Estimates, from a fitted model

Columns: ML-estimated melting temperature [K]; ML-estimated Hill shear modulus [GPa]; ML-estimated Debye temperature [K]; ML-estimated compression modulus [GPa]; ML-estimated average atomic volume [Å³]
YbIn2, 1262 30 209 52 26
NdP66, 891 21 325 26.9 21
Mg3B0.16Dy1.84O6, 2178 90 549 150 11.4
TmFe6Sn6, 1338 61 340 113 17.0
CrPtSn, 1397 34 231 118 19.4
Cs1.8Rb0.2, 313 0.8 42.1 2.14 109
TaSbCl10, 389 5.7 140 9.1 29
YbAl, 1253 32 248 52 24